{"formula": "ScZn₂Ge(110) slab", "sg": "P4/mmm, No. 123", "xc": "ML-r2SCAN+rVV10", "surface energy [J/m²]": 1.46}
{"formula": "Mg₆Cd₂SeS₇", "sg": "P4̄m2, No. 115", "case": "neutral missing Mg atom (V_{Mg}), Mg-rich limit", "xc": "ML-r2SCAN+rVV10", "formation energy [eV]": 5.89}